Approximate values from a learned model for possibly hypothetical materials:

ML-r²SCAN gives NaIO4 (space group I41/a) a phonon free energy at 1000 K of -267 meV per atom.

ML-r²SCAN predicts that orthorhombic Dy2O3 (space group Pbcn) has a phonon free energy at 1000 K of -264 meV per atom.

ML-r²SCAN+rVV10 gives monoclinic NbAl7Te12 (space group C2/m) a phonon free energy at 1000 K of -442 meV per atom.

ML-r²SCAN predicts that tetragonal Ba6(BP4O16)(PO4) (space group I-4c2) has a phonon free energy at 1000 K of -211 meV per atom.

ML-r²SCAN+rVV10 predicts that BaAg2SiTe2S2 (space group P1) has a phonon free energy at 1000 K of -480 meV per atom.

ML-r²SCAN predicts that Sc8Tl6CuSi (space group I4/mmm) has a phonon free energy at 1000 K of -467 meV per atom.

ML-r²SCAN+U gives RaV(PO4)2 (space group C2/m) a phonon free energy at 1000 K of -176 meV per atom.

ML-r²SCAN+U gives triclinic Cs3Mo4O4(TaO4)3 (space group P1) a phonon free energy at 1000 K of -257 meV per atom.

ML-r²SCAN gives monoclinic Al(TeO3)F (space group P21/c) a phonon free energy at 1000 K of -183 meV per atom.

ML-r²SCAN+rVV10 predicts that orthorhombic ZnGeAsP (space group Imm2) has a phonon free energy at 1000 K of -347 meV per atom.

ML-r²SCAN+rVV10 predicts that cubic BaCaAgSn (space group F-43m) has a phonon free energy at 1000 K of -573 meV per atom.

ML-r²SCAN predicts that triclinic Fe2CuSbRh2S8 (space group P-1) has a phonon free energy at 1000 K of -317 meV per atom.

ML-r²SCAN gives hexagonal BaSn4(SbO4)6 (space group P63cm) a phonon free energy at 1000 K of -200 meV per atom.

ML-r²SCAN+U predicts that cubic B2Pd2O7 (space group Fd-3m) has a phonon free energy at 1000 K of -99 meV per atom.

ML-r²SCAN gives monoclinic Ca2Bi2O5 (space group P21/c) a phonon free energy at 1000 K of -304 meV per atom.

ML-r²SCAN+rVV10 predicts that orthorhombic Y2TeS2 (space group Immm) has a phonon free energy at 1000 K of -411 meV per atom.

ML-r²SCAN predicts that orthorhombic Cu2MgSiSe2S2 (space group Fmm2) has a phonon free energy at 1000 K of -356 meV per atom.

ML-r²SCAN gives tetragonal HfSnSi2 (space group P4/nmm) a phonon free energy at 1000 K of -361 meV per atom.

ML-r²SCAN gives orthorhombic Be2GeO4 (space group Pnma) a phonon free energy at 1000 K of -96 meV per atom.

ML-r²SCAN gives tetragonal HoPO4 (space group I41/amd) a phonon free energy at 1000 K of -157 meV per atom.

ML-r²SCAN+rVV10 predicts that ThRhSb (space group F-43m) has a phonon free energy at 1000 K of -480 meV per atom.

ML-r²SCAN predicts that monoclinic PuB2O5 (space group C2/c) has a phonon free energy at 1000 K of -146 meV per atom.

ML-r²SCAN predicts that orthorhombic Sc3Ga10CuGe2Ir2 (space group Amm2) has a phonon free energy at 1000 K of -411 meV per atom.

ML-r²SCAN gives trigonal PbTa2O6 (space group P-31m) a phonon free energy at 1000 K of -265 meV per atom.